Wherever a method is named below, the value is a machine-learned estimate of what it would give, not a calculation or measurement. Some random noise has been added.

If surrogate HSE06 is used for a single Mn atom replacing Hf paired with the Na interstitial at nearest-neighbour distance in monoclinic HfO2, the resulting defect-pair binding energy (all species neutral, positive for attraction) is 5.49 eV.
The surrogate HSE06 prediction for the defect-pair binding energy (all species neutral, positive for attraction) of one Si atom in place of a host O atom with the Ti interstitial as its nearest neighbour in quartz-type GeO2 is 2.4 eV.
For fluorite CeO2 with the Cd-on-Ce substitution sitting right next to Na substituting for Ce, we find the surrogate HSE06 defect-pair binding energy (all species neutral, positive for attraction) to be 0.00 eV.
Q: What is the surrogate HSE06 pair binding strength (energy by which the neutral pair lies below its separate neutral constituents) for Si on the N sublattice paired with a single Ba atom replacing Al at nearest-neighbour distance in AlN (P63mc)? A: about 2.9 eV.
The surrogate HSE06 data give the defect-pair binding energy (all species neutral, positive for attraction) for GaN with a vacancy left by a missing N atom sitting right next to one Sc atom in an interstitial position as 1.8 eV.
Our surrogate HSE06 estimate of the defect binding energy (pair and separate parts all uncharged, positive means bound) for the nearest-neighbour pair of the Ni_i defect and the Ru_i defect in In2O3 is 0.71 eV.
For one S atom in place of a host O atom and a single Re atom replacing Ti on neighbouring sites in anatase TiO2 (remark: all defects neutral), the surrogate HSE06 binding energy is about 0.6 eV.
When a complex of the Ag_B substitutional defect and a single Nb interstitial at nearest-neighbour separation in cubic BN (remark: all defects neutral) is treated with surrogate HSE06, the defect-pair binding energy is about 4.7 eV.
Density functional theory with surrogate HSE06 puts the pair stabilization energy (energy saved by combining two neutral defects into a neutral complex) for BeO (P63mc) with the As-on-O substitution sitting right next to a single Y atom replacing Be at 3.87 eV.
What does surrogate HSE06 give for the defect-pair binding energy of the Sn_Al substitutional defect with an interstitial vanadium atom as its nearest neighbour in rhombohedral LaAlO3 (remark: all defects neutral)? 0.20 eV.
As for a complex of a single Sc atom replacing Al and the Se_O substitutional defect at nearest-neighbour separation in Al2O3 (C2/m) (remark: all defects neutral), the defect-pair binding energy with surrogate HSE06 comes out at 0.1 eV.
When Sb at a site normally held by Si directly beside an extra Cl atom between lattice sites in SiC (F-43m) is treated with surrogate HSE06, the neutral-pair binding energy is about 1.77 eV.
For the binding energy (cost of moving the two defects far apart, all species neutral) for a complex of Be occupying one Al site and one Ta atom in place of a host Al atom at nearest-neighbour separation in rhombohedral LaAlO3, the surrogate HSE06 value is 4.13 eV.
For a system consisting of interstitial F immediately neighbouring Sb at a site normally held by O in rutile SnO2, the surrogate HSE06 defect binding energy (pair and separate parts all uncharged, positive means bound) is 2.5 eV.
